Surrogate-model predictions

Compound & Space group & Case & Theory & Remark & Result \\
\hline
wurtzite ZnO & - & complex of the As-on-Zn substitution and a vacancy on the Zn sublattice at nearest-neighbour separation & estimated HSE06 & shallow levels aren't counted & +1/0 charge-state transition energy above the VBM 2.16 eV \\
h-BN & P63/mmc & nearest-neighbor pair of a Ta atom occupying a B site and Ge substituting for B & ML-HSE06 & shallow levels aren't counted & (0/-1) level measured from the valence band maximum 3.93 eV \\